Surrogate-model predictions

Q: What does surrogate HSE06 give for As on O's site next to interstitial vanadium (V, which isn't a vacancy) in Cu2O in Pn-3m?
A: The association energy (Fermi level at the conduction band minimum, energy cost of separating the pair) is 0.58 eV.

Q: What does ML-estimated HSE06 give for P occupying one Al site as a nearest neighbour of substitutional Fe on the Al site in α-Al2O3 (remark: shallow levels aren't counted)?
A: The energy of the +3/+2 transition above the valence band top is 0.29 eV.